Estimates, from a fitted model

Each compound, then its ML-estimated bulk modulus [gigapascals]
CeGe4As12 (Im-3) = 59
Na2RhO3 = 92
Ti2As4H2O15 = 54
EuLiSe2O8 = 59
LaIn2Cu0.03Pd0.97 = 76
CaMnH9 = 35.7
Nb1.0603Ag0.0677Se2 (R3m) = 57
AlV2 = 145
Ni2W3N = 372
Fe2Ge2O7 = 122
BaYbSi4N7 (P63mc) = 177
Y3Ge5 = 81
Er0.99Tm0.01 = 44.1
Tl(NiB)2 = 141
Rh0.86Ru0.14 = 267
Ga1.4In0.6S3 = 41.5